Estimates, from a fitted model

Columns: ML-estimated enthalpy of formation [eV/atom]; ML-estimated polycrystalline shear modulus [GPa]; ML-estimated characteristic Debye temperature [K]
Mn5C4O: -0.35 97 570
Al2MnRh3: -0.84 93 410
La2Sn2Pt: -1.01 35.0 230
Li2YH5: -0.53 42.1 620
Ba2BN2Cl: -1.66 14.1 200
W4Sn: 0.15 111 310
Sb0.1S0.9: -0.07 8.0 190
NiMnTeO6: -1.42 88 530